Approximate values: calculated results with some random noise added.

As for a defect pair of Hf-site Si and Hf-site Sr in monoclinic hafnia (remark: the host may rearrange around Si_Hf–Sr_Hf(0)), the ε(0/2-) − Ev with approximate DFT-r2SCAN comes out at about 0.43 eV.
[approximate DFT-HSE06] The ε(-/3-) − Ev for a defect pair of Si-site As and a Si vacancy in quartz (silicon dioxide) (P3_221, no. 154) (remark: As_Si–v_Si(-1) has rearranged away from the named sites; the host may rearrange around As_Si–v_Si(-1); As_Si–v_Si(-3) may not be converged) is 5.21 eV.
At the approximate PBE0 level, the ε(0/-) − Ev for a defect pair of Si-site Zr and an O vacancy in alpha-quartz silicon dioxide (P3_221, no. 154) is 6.6 eV.
Based on approximate DFT-r2SCAN, the ε(+/0) − Ev for a defect pair of Ga-site Fe and a N vacancy in wurtzite gallium(III) nitride is estimated at 1.2 eV.
According to approximate PBE0, the ε(4+/3+) − Ev for O-site C in monoclinic zirconium dioxide (P2_1/c, no. 14) (remark: the host may rearrange around C_O(+4)) equals about 3.38 eV.
This section concerns a defect pair of Ca-site Y and Ca-site Y in fluorite calcium fluoride (remark: the host may rearrange around Y_Ca–Y_Ca(0); the host may rearrange around Y_Ca–Y_Ca(-1)), whose ε(0/-) − Ev in approximate PBE0 is about 9.12 eV.
For reference, the approximate DFT-r2SCAN ε(2+/+) − Ev for a defect pair of a N interstitial and a N interstitial in wurtzite gallium(III) nitride is 1.1 eV.
For a defect pair of Ga-site Mg and a P vacancy in zinc-blende gallium(III) phosphide, the ε(2-/3-) − Ev expected from approximate DFT-HSE06 is 2.77 eV.
Approximate DFT-HSE06 predicts the ε(0/-) − Ev for a defect pair of Si-site P and an O interstitial in beta-silicon nitride to be 1.8 eV.
Result for a defect pair of O-site C and Zr-site Sr in monoclinic zirconium dioxide, approximate DFT-r2SCAN level, ε(-/2-) − Ev: 2.5 eV.
System: a defect pair of Cd-site Ga and a Te vacancy in sphalerite-type cadmium telluride; functional: approximate DFT-HSE06; ε(3+/+) − Ev: 0.88 eV.
For a system consisting of a defect pair of O-site N and Sc-site Si in bixbyite scandia, the approximate DFT-r2SCAN ε(5+/4+) − Ev is about -0.15 eV.
As for C on Si's site next to Ge on Si's site in β-Si3N4 (P63/m), the ε(0/-) − Ev with approximate DFT-HSE06 comes out at 4.11 eV.
When Zr-site Ti in monoclinic zirconium dioxide (P2_1/c, no. 14) is treated with approximate PBE0, the ε(-/2-) − Ev is 5.46 eV.
The value we adopt for the approximate DFT-HSE06 ε(0/-) − Ev of a defect pair of Mo-site Re and S-site Se in molybdenite (molybdenum disulphide) (P6_3/mmc, no. 194) is 1.6 eV.
Method: approximate DFT-HSE06; property: ε(-/2-) − Ev; structure: C on Si's site next to Ti on Si's site in β-Si3N4 (P63/m); value: 4.08 eV.
The ε(+/0) − Ev for a defect pair of N-site C and a N antisite on the O site in disilicon dinitride oxide (Si2N2O) (Cmc2_1, no. 36), according to approximate DFT-r2SCAN, is about 0.3 eV.
